Approximate values: calculated results with some random noise added.

With the approximate HSE06 functional, the E(−/0) - E_VBM for C on N's site next to C on N's site in Si2N2O (Cmc21) works out to about 2.4 eV.
The approximate r2SCAN three-dimensional migration energy for Sb migration by the interstitial mechanism in GaP (F-43m, zinc-blende, charge +1) is about 0.9 eV.
Approximate r2SCAN | a Ga vacancy complexed with Zn-site Li in InGaZnO4 (P2/m, ordered mixed crystal) (remark: Li_Zn–v_Ga(0) can rearrange into a lower defect; Li_Zn–v_Ga can rearrange into a lower defect; the host may rearrange around v_Ga(0); v_Ga can rearrange into a lower defect) | pair binding energy ((Li_Zn–V_Ga)⁰ from Li_Zn⁰ + V_Ga⁰, energy released on pairing) | about 1.1 eV
According to approximate r2SCAN+rVV10 with HSE06 band edges, the barrier height for electrons going from WSe2 to CdPSe3 for 1L-CdPSe3/1L-WSe2 equals -0.04 eV.
Here the lowest energy found at a separation of 4.24 Å relative to the nearest-neighbor pair (charge state -1) for F on O's site next to Mg on Ti's site in anatase TiO2 (I41/amd) is given by approximate r2SCAN as 0.49 eV.
At the approximate r2SCAN+rVV10 with HSE06 band edges level, the barrier height for holes going from PtSe2 to ZrS2 for 1L-ZrS2/1L-PtSe2 (remark: this method failed a lab check: barrier for holes) is about 1.1 eV.
The table lists the approximate r2SCAN with HSE06 band edges Schottky barrier to the valence band for a Gd3Si5 contact on Ge (111) (remark: 4f levels left out) as about 0.51 eV.
Estimated barrier height for electrons going from MoTe2 to Mo0.75W0.25Se2 for 1L-W0.25Mo0.75Se2/1L-MoTe2 (approximate r2SCAN+rVV10 with HSE06 band edges): about -0.14 eV.
The approximate HSE06 data give the pair binding energy (Fermi energy at the valence band edge, energy released on pairing) for a Ga vacancy complexed with Zn-site Mg in InGaZnO4 (P2/m, ordered mixed crystal) (remark: the host may rearrange around Mg_Zn–v_Ga(0); the host may rearrange around v_Ga(0); v_Ga can rearrange into a lower defect) as about 0.02 eV.
Based on approximate r2SCAN, the ΔE (substituting for Ge in bulk Si0.5Ge0.5, relative to the main interface site) for Bi in place of Ge or Si at the interface of Si0.5Ge0.5 on Si(110) (1.19×10¹⁴ per cm²) (remark: the alloy is an ordered stand-in) is estimated at 0.06 eV.
Within the approximate r2SCAN approximation, the energy difference ΔE (substitutional site in the 3rd Si atomic plane minus main interfacial site) for boron occupying the silicon site at the interface of GaP grown on (001)-oriented silicon (1.69×10¹⁴ atoms/cm²) takes the value 0.13 eV.
The activation energy of diffusion that approximate r2SCAN assigns to diffusion of Mo-site In via Mo vacancies in Mo (Im-3m, bcc) is about 4.51 eV.
Question: For interstitial Cu at the In0.5Ga0.5As/InP(001) interface (1.43×10¹⁴ atoms/cm²), what is the solute energy within In0.5Ga0.5As referenced to that within InP in approximate HSE06? Answer: -0.2 eV.
Property: E(−/0) - E_VBM; system: Ga on Si's site next to Mg on Si's site in 4H-SiC (P63mc); approximate HSE06 value: 0.5 eV.
[approximate r2SCAN] The pair binding energy ((Be_Ga–F_i)⁰ from Be_Ga⁻ + F_i⁺, energy released on pairing) for Be on Ga's site next to interstitial F in wurtzite GaN (P63mc) (remark: Be_Ga–F_i can rearrange into a lower defect; F_i can rearrange into a lower defect) is 1.43 eV.
Estimated barrier height for electrons going from WSTe to SnO for 1L-SnO/1L-WSTe (approximate r2SCAN+rVV10 with HSE06 band edges): 1.04 eV.
Based on approximate r2SCAN, the W_sep (unrelaxed) for Al2O3 with an InSi3 metal gate (remark: a learned potential made the glass) is estimated at 1.09 J m-2.
For a system consisting of Si-site Sc complexed with C-site N in 4H-SiC (P63mc), the approximate r2SCAN lowest energy found at a separation of 3.61 Å relative to the nearest-neighbor pair (charge state 0) is about 0.93 eV.
